{"formula": "Nb2ZnC", "sg": "P63/mmc", "xc": "ML-r²SCAN", "enthalpy of formation [eV per atom]": -0.41}
{"formula": "TbNi2Cu2Be", "sg": "Cmmm", "xc": "ML-PBEsol", "enthalpy of formation [eV per atom]": -0.32}
{"formula": "C16H12N2S4", "sg": "P-1", "xc": "ML-r²SCAN+rVV10", "enthalpy of formation [eV per atom]": 0.07}
{"formula": "Re2AlMgGe2", "sg": "I4mm", "xc": "ML-r²SCAN", "enthalpy of formation [eV per atom]": -0.10}
{"formula": "Zn7Be5N8", "sg": "P-421m", "xc": "ML-r²SCAN", "enthalpy of formation [eV per atom]": -0.48}
{"formula": "Fe3Al2Y25", "sg": "C2/m", "xc": "ML-r²SCAN", "enthalpy of formation [eV per atom]": 0.01}
{"formula": "La2RhSb", "sg": "Amm2", "xc": "ML-r²SCAN", "enthalpy of formation [eV per atom]": -1.05}
{"formula": "Al4Au2Rh3", "sg": "I4/mmm", "xc": "ML-PBEsol", "enthalpy of formation [eV per atom]": -0.80}